Predictions of a model fitted to DFT for materials that may not exist

We ran ML-r²SCAN+U on AgCoS₂O₈ (P1̄, no. 2) (T/K = 300) and found that its heat-capacity-weighted anharmonic phonon linewidth as a percentage of frequency is 4.64.
We ran ML-r2SCAN on BaGe6N8 (Imm2) (at 300 K) and found that its median vg of heat-carrying phonons is 2.93 km/s.
We ran ML-r2SCAN on W₇Bi₂Zr₂Ba₆O₃₄ (R3̄m, no. 166) and found that its reflectivity below the band gap is 0.130.
We ran ML-r²SCAN+rVV10 and r²SCAN on Ag₂BaGeO₂S₂ (C2, no. 5) and found that its m* (hole polaron) is 1.04 m₀.